formula	symmetry	case	theory	remark	result
cubic Sr3Lu2Mn4Cu2Pt7	F-43m, cubic	-	ML-r2SCAN	-	plasma frequency ωp 2.51 eV
trigonal Si4Ge6Pt5Pb10	P3c1, trigonal	-	ML-r2SCAN	-	bulk modulus B 67 GPa
bilayer MnTe2	-	-	ML-r2SCAN+rVV10	this method failed a lab check	work of adhesion (Wad) 0.384 J/m²
Nb2Se3S	P-6m2	(10-10) surface	ML-r2SCAN+rVV10	-	workfunction 5.49 eV
Ti4V2CrO13	P-1	-	ML-r2SCANh	-	predicted band gap 1.38 eV
orthorhombic SrHfGaPt2(010)	Pmm2, orthorhombic	-	ML-r2SCAN	-	oxygen adsorption energy calculated with the r²SCAN functional -1.73 eV
TaAs2(100) deposited on BaGeO3(001)	-	-	ML-r2SCAN+rVV10	this method failed a lab check	ideal work of separation (W_sep) 0.81 J/m²
rhombohedral Sr2Mg16Hg	R3m, rhombohedral	-	ML-r2SCAN	-	bulk modulus B 35.6 GPa
a-(HfO2)0.895(Al2O3)0.083(Nb2O5)0.022	-	-	ML-r2SCAN	a learned potential made the glass	static dielectric constant 18.2
triclinic Sr3Sc2SnB6O16	P-1, triclinic	-	ML-r2SCAN	-	electronic contribution to the dielectric constant from r2SCAN 3.29
a-Si0.79Ca0.21O1.439N0.234	-	-	ML-r2SCAN+rVV10	a learned potential made the glass	Young's modulus 83 GPa
Sb2O3(100) (valentinite structure)–Bi(0001) interface	-	-	ML-r2SCAN+rVV10 with HSE06 band edges	-	n-type SBH 1.35 eV
Pd2CuZn	P4/mmm	-	ML-r2SCAN	-	predicted band gap 0.00 eV
tetragonal RaIn4Sb2Se10	P4/m, tetragonal	-	ML-r2SCAN+rVV10	-	shear elastic modulus 12.6 GPa
monoclinic La2AlGe	P21/m, monoclinic	-	ML-r2SCAN	-	plasma frequency ωp 2.22 eV
BaCaRhGa	R3m	(11-20) surface	ML-r2SCAN+rVV10	-	surface energy σ 0.70 J/m²
CuTe(001) contact on MgF2(100)	-	-	ML-r2SCAN+rVV10 with HSE06 band edges	this method failed a lab check	n-type SBH 2.90 eV
orthorhombic HoPdGa2(010)	Cmcm, orthorhombic	-	ML-RPBE	-	adsorption energy of atomic nitrogen at the GGA-RPBE level -0.56 eV
Ge/In0.4375Ga0.5625As0.4375P0.5625 interface, coherently strained to (110)-oriented GaAs	-	-	ML-HSE06 + spin-orbit coupling	this method failed a lab check	conduction band offset ΔEc (positive if lower in Ge) 0.04 eV
NaBr(100) deposited on BaCl2(001)	-	-	ML-r2SCAN+rVV10	this method failed a lab check	ideal work of separation (W_sep) 0.33 J/m²
In0.875Al0.0625Ga0.0625Sb/In0.6875Al0.3125P0.1875Sb0.8125 interface, coherently strained to (001)-oriented In0.9375Ga0.0625Sb	-	-	ML-HSE06 + spin-orbit coupling	this method failed a lab check	valence band offset ΔEv (positive if lower in In0.6875Al0.3125P0.1875Sb0.8125) 0.05 eV
tetragonal Pd2Mg	I4/mmm, tetragonal	-	ML-r2SCAN	-	electrical resistivity at 300 K 3.18 μΩ cm
Hf3Fe3Si2Ir15Au4	C2/c	-	ML-r2SCAN	-	electrical resistivity at 300 K 59 μΩ cm
orthorhombic YbMgB24C4	Imm2, orthorhombic	-	ML-r2SCAN	-	formation energy -0.20 eV atom⁻¹